Values estimated by a neural network for real and hypothetical materials (not calculations)

## C (space group P6₃/mmc), Cr at infinite dilution
ML-r2SCAN+rVV10 results
solution energy relative to the elemental solute: 5.00 eV

## face-centered cubic Au, V at infinite dilution
ML-DFT-r2SCAN results
solution energy relative to the elemental solute: -0.27 eV

## fcc Rh, Ga at infinite dilution
ML-DFT-r2SCAN results
solution energy relative to the elemental solute: -1.23 eV

## bcc In, Pt at infinite dilution
ML-DFT-r2SCAN results
solution energy relative to the elemental solute: -0.60 eV

## Sb (space group R-3m), Ga at infinite dilution
ML-r2SCAN+rVV10 results
solution energy relative to the elemental solute: 0.24 eV

## Zn (space group Fm-3m), dilute Hf solute
ML-DFT-r2SCAN results
solution energy relative to the elemental solute: -0.21 eV

## Sn (space group I4₁/amd), V at infinite dilution
ML-DFT-r2SCAN results
solution energy relative to the elemental solute: 0.86 eV

## β-W, Zn at infinite dilution
ML-DFT-r2SCAN results
solution energy relative to the elemental solute: 0.99 eV

## Fe (space group Im-3m), dilute Al solute
ML-DFT-r2SCAN results
solution energy relative to the elemental solute: -0.73 eV

## beta-Co, Se at infinite dilution
ML-DFT-r2SCAN results
solution energy relative to the elemental solute: 1.01 eV

## 3C-Ag, Pd at infinite dilution
ML-DFT-r2SCAN results
solution energy relative to the elemental solute: -0.22 eV